Approximate values from a learned model for real and hypothetical materials (not calculations).

Calculations on magnesium bromide in P-62m, no. 189 with ML-HSE06 yield a predicted energy gap of 5.29 eV.

Calculations on the W5MnB18 (10-11) surface in P3m1, no. 156 with ML-r2SCAN yield a workfunction of 5.06 eV.